Rough figures, taken from calculations and perturbed at random

Within approximate HSE06, a fluorine substitutional on oxygen complexed with a sulfur substitutional on oxygen in monoclinic HfO$_2$ (remark: F_O–S_O(+5) may not be converged; a level of F_O–S_O may be missing) is found to have a complex binding energy (F$_\text{O}^{•}$ + S$_\text{O}^{••••}$ -> (F$_\text{O}$-S$_\text{O}$)$^{•••••}$, positive if bound) of -0.12 eV.

A calcium substitutional on gallium complexed with a cadmium substitutional on gallium in gallium nitride GaN was studied in approximate HSE06, where its complex binding energy (Ca$_\text{Ga}$′ + Cd$_\text{Ga}$′ -> (Ca$_\text{Ga}$-Cd$_\text{Ga}$)′′, positive if bound) equals -0.09 eV.

Within approximate HSE06, a gallium substitutional on zirconium complexed with a nitrogen substitutional on oxygen in m-ZrO$_2$ (remark: the host may rearrange around N_O(+3)) is found to have a complex binding energy (Ga$_\text{Zr}$′ + N$_\text{O}^{•••}$ -> (Ga$_\text{Zr}$-N$_\text{O}$)$^{••}$, positive if bound) of 3.27 eV.

Within approximate HSE06, a beryllium substitutional on gallium complexed with a carbon substitutional on oxygen in beta-Ga$_2$O$_3$ is found to have a (3+/1+) transition level above the valence band of 3.06 eV.

An aluminum substitutional on silicon complexed with a beryllium substitutional on silicon in 4H-SiC was studied in approximate HSE06, where its (1−/2−) double acceptor level below the conduction band equals 2.16 eV.